According to ML-DFT (r2SCAN), monoclinic AuPt2Sr2 (C2/c) has an interband part of Im ε(ω) at a photon energy of 0.75 eV of 27.
According to ML-DFT (r2SCAN), rhombohedral TaHf4Sc3N8 (R-3m) has an interband part of Im ε(ω) at a photon energy of 0.75 eV of 31.
According to ML-DFT (r2SCAN), rhombohedral Cu2NiSr (R3m) has an interband part of Im ε(ω) at a photon energy of 0.75 eV of 19.
At the ML-DFT (r2SCAN) level, hexagonal Ni5RhLa3 (P-62m) shows an interband part of Im ε(ω) at a photon energy of 0.75 eV of 45.
According to ML-DFT (r2SCAN), rhombohedral Au2AgPtLa4 (R-3m) has an interband part of Im ε(ω) at a photon energy of 0.75 eV of 31.
At the ML-DFT (r2SCAN) level, orthorhombic Zn7Ni5Sr (Imm2) shows an interband part of Im ε(ω) at a photon energy of 0.75 eV of 56.
At the ML-r2SCAN+rVV10 level, monoclinic PtGaTe4 (P2/c) shows an interband part of Im ε(ω) at a photon energy of 0.75 eV of 29.
At the ML-DFT (r2SCAN) level, trigonal Au3PdGa8Ca6 (P-3m1) shows an interband part of Im ε(ω) at a photon energy of 0.75 eV of 48.
According to ML-DFT (r2SCAN), tetragonal Rh4HfMg2Ge (P4/mmm) has an interband part of Im ε(ω) at a photon energy of 0.75 eV of 31.
At the ML-DFT (r2SCAN) level, tetragonal CuNaAs2 (P4/nmm) shows an interband part of Im ε(ω) at a photon energy of 0.75 eV of 21.
According to ML-DFT (r2SCAN), tetragonal SnPdAu2 (P4/mmm) has an interband part of Im ε(ω) at a photon energy of 0.75 eV of 33.
According to ML-DFT (r2SCAN), orthorhombic V3C (Cmcm) has an interband part of Im ε(ω) at a photon energy of 0.75 eV of 48.
At the ML-r2SCAN+rVV10 level, La2CuSiBi3 (P-4m2) shows an interband part of Im ε(ω) at a photon energy of 0.75 eV of 25.
According to ML-DFT (r2SCAN), tetragonal Ta6U2Zr3La2Se27 (I4/mmm) has an interband part of Im ε(ω) at a photon energy of 0.75 eV of 5.
At the ML-DFT (r2SCAN) level, YAg2In (P63/mmc) shows an interband part of Im ε(ω) at a photon energy of 0.75 eV of 35.
According to ML-DFT (r2SCAN), orthorhombic Ga5Ir6Al (Immm) has an interband part of Im ε(ω) at a photon energy of 0.75 eV of 26.